Estimated by a model fitted to DFT

ML-estimated r2SCAN+rVV10 run on AlInAs2 (100) [zincblende (110)] deposited on AlInP2 (100) [zincblende (110)] finished: work of separation = 2.09 J/m²